{"compound": "Hf in Cu at 650 K", "method": "ML-r2SCAN meta-GGA", "grain-boundary segregation free energy ΔG_seg [eV]": -0.84}
{"compound": "Ni with Si in solid solution (550 K)", "method": "ML-r2SCAN meta-GGA", "grain-boundary segregation free energy ΔG_seg [eV]": -0.41}
{"compound": "Mo with C in solid solution (600 K)", "method": "ML-r2SCAN meta-GGA", "grain-boundary segregation free energy ΔG_seg [eV]": -2.26}
{"compound": "Pd-doped hcp-Co at 700 K", "method": "ML-r2SCAN meta-GGA", "grain-boundary segregation free energy ΔG_seg [eV]": -0.26}